Estimated by a model fitted to DFT

Crystal, Functional, Remark, Work of separation [J m⁻²]
TiN(001) in contact with Ta-ended Ta₂N(10−11), ML-r²SCAN+rVV10, "this method has passed no lab check, and failed one on pairs that react", 2.77
P6₃mc ZnS(10-10) [4H polytype] with a Fm-3m La(100) overlayer, ML-r²SCAN+rVV10, this method failed a lab check: work of separation, 2.07
Pnma TiSi(110) with a P6₃/mmc TiSe(10-10) overlayer, ML-r²SCAN+rVV10, -, 1.5
Au(111) on C(111) (diamond structure), ML-r²SCAN+rVV10, this method failed its lab check, 0.77
I4/mcm Mo5Si3(100) on I41/amd Mo2N(001), ML-r²SCAN+rVV10, -, 3.85
Pnnm In₄Se₃(100) with a Pnma CsPbBr₃(010) overlayer, ML-r²SCAN+rVV10, -, 0.49
P63/mmc WSe2(0001) on Immm RbO(001), ML-r²SCAN+rVV10, -, 0.28
P6₃/mmc CuAlO₂(10-10) with an I-42d ZnSnAs₂(100) overlayer, ML-r²SCAN+rVV10, -, 0.67
Pmn2₁ Ag₃PSe₄(010) with a R-3m NaLuS₂(0001) overlayer, ML-r²SCAN+rVV10, -, 0.4
F-43m HfPdSn(100) with an I4₁/amd YSi₂(001) overlayer, ML-r²SCAN+rVV10, this method failed a lab check: work of separation, 2.51
P-6m2 MoC(10-10) with a R-3m Pt₃Te₄(0001) overlayer, ML-r²SCAN+rVV10, -, 1.12
Fm-3m VN(100) on Pm-3m TlBr(100), ML-r²SCAN+rVV10, this method failed a lab check: work of separation, 0.36
P2₁2₁2₁ As₂O₅(100) with a R3m CsGeI₃(11-20) overlayer, ML-r²SCAN+rVV10, -, 0.74
P63/mmc Zr(0001) on Fm-3m AcH2(110), ML-r²SCAN+rVV10, -, 1.82
P6/mmm TiB₂(0001) with a P6₃/mmc Nb₂AlC(0001) overlayer, ML-r²SCAN+rVV10, -, 8.2
Fm-3m GeTe(100) with a P-3m1 Hf₂N₂S(0001) overlayer, ML-r²SCAN+rVV10, -, 0.52
Im-3m V(110) with a P6/mmm ThNi₂(10-11) overlayer, ML-r²SCAN+rVV10, -, 3.89
Fd-3m YIr₂(110) with a Fm-3m Pd(110) overlayer, ML-r²SCAN+rVV10, -, 4.79
P6₃/mmc WS₂(0001) with a R-3m Y₂C(0001) overlayer, ML-r²SCAN+rVV10, this method failed a lab check: work of separation, 1.63
P3₁21 Te(10-10) with a Fd-3m Ge(100) overlayer, ML-r²SCAN+rVV10, -, 0.83
R-3m NaHoS₂(0001) with a P6₃/mmc ScTe(10-13) overlayer, ML-r²SCAN+rVV10, this method failed a lab check: work of separation, 0.94
Pt(001) in contact with InTaO₄(−111), ML-r²SCAN+rVV10, this method failed a lab check: a work of adhesion's change between two substrates, 1.28
Fm-3m Ir(100) with a C2/m TaSb₂(10-1) overlayer, ML-r²SCAN+rVV10, -, 3.33
P4/mcc NbTe₄(111) with a P6₃/mmc Be(10-11) overlayer, ML-r²SCAN+rVV10, -, 1.22